| Formula | Space group | Method | Normal-incidence reflectivity from ε∞ |
|---|---|---|---|
| ordered Cs0.5Na0.5C | Pbcm | ML-HSE06 hybrid DFT | 0.0591 |
| K3Sr3Ti2Te3F7 | Cmm2 | ML-HSE06 hybrid DFT | 0.114 |
| La2W2O7 | I41/a | ML-r2SCAN+U and HSE06 | 0.172 |
| La2Hf2O7 | Pnnm | ML-r2SCAN+U and HSE06 | 0.115 |
| Ra2TlIrO6 | Fm-3m | ML-HSE06 hybrid DFT | 0.195 |
| Cr8PaTiSn7As7O48 | C2 | ML-HSE06 hybrid DFT | 0.129 |
| Sr2TiO4 | Pbam | ML-r2SCAN meta-GGA | 0.121 |
| Y2P5 | P1 | ML-r2SCAN and r2SCAN+rVV10 | 0.320 |